ML estimates for known or invented materials (not simulated directly):

Calculations on Al-site Si in ordered In0.5Al0.5Sb in #115 with ML-DD-RSH-CAM (remark: further charges may be stable) yield a transition level ε(+/0) measured down from the CBM of 0.1 eV.

Calculations on a Cu interstitial defect in lead uranate in #57 with ML-DD-RSH-CAM (remark: further charges may be stable) yield a transition level ε(+/0) measured down from the CBM of 1.3 eV.

Calculations on As-site Te in As4CdIn4S in #160 with ML-r2SCAN+rVV10 with HSE06 band edges (remark: further charges may be stable) yield a transition level ε(+/0) measured down from the CBM of 0.0 eV.

Calculations on H on O's site in MgO in P63mc with ML-HSE06 (remark: further charges may be stable) yield a transition level ε(+/0) measured down from the CBM of 1.0 eV.

Calculations on a H interstitial defect in Bi3InSe8Sn2 in #12 with ML-r2SCAN+rVV10 with HSE06 band edges (remark: further charges may be stable) yield a transition level ε(+/0) measured down from the CBM of 0.0 eV.

Calculations on O-site Hg in AlO6Y3 in #2 with ML-HSE06 (remark: further charges may be stable) yield a transition level ε(+/0) measured down from the CBM of 2.4 eV.

With ML-r2SCAN+rVV10 with HSE06 band edges, we obtain for O-site F in niobium(V) oxide in #63 (remark: further charges may be stable) a transition level ε(+/0) measured down from the CBM of 0.5 eV.

Calculations on a missing B atom in B3C3CsO4 in #69 with ML-DD-RSH-CAM (remark: further charges may be stable) yield a transition level ε(+/0) measured down from the CBM of 3.6 eV.

Calculations on Sb on Al's site in In3AlSb4 in P-43m with ML-r2SCAN+rVV10 with HSE06 band edges (remark: further charges may be stable) yield a transition level ε(+/0) measured down from the CBM of 0.1 eV.

Calculations on P-site O in AlPSi in #156 with ML-r2SCAN with HSE06 band edges (remark: further charges may be stable) yield a transition level ε(+/0) measured down from the CBM of 0.5 eV.

With ML-DD-RSH-CAM, we obtain for an O-on-Zn antisite in OSe4Zn5 in #160 (remark: further charges may be stable) a transition level ε(+/0) measured down from the CBM of 1.7 eV.

With ML-r2SCAN with HSE06 band edges, we obtain for Ca-site La in Ca7GeN6 in #60 (remark: further charges may be stable) a transition level ε(+/0) measured down from the CBM of 0.0 eV.

Calculations on O-site N in calcium peroxide in #15 with ML-HSE06 (remark: further charges may be stable) yield a transition level ε(+/0) measured down from the CBM of 3.8 eV.

With ML-HSE06, we obtain for Sn on In's site in In8As7Sb in F-43m (remark: further charges may be stable) a transition level ε(+/0) measured down from the CBM of 0.0 eV.

Calculations on Al on Zn's site in Cu2ZnGeTe3S in Cm with ML-r2SCAN+rVV10 with HSE06 band edges (remark: further charges may be stable) yield a transition level ε(+/0) measured down from the CBM of 0.0 eV.

With ML-r2SCAN with HSE06 band edges, we obtain for O-site F in LaOPZn in #129 (remark: further charges may be stable) a transition level ε(+/0) measured down from the CBM of 0.0 eV.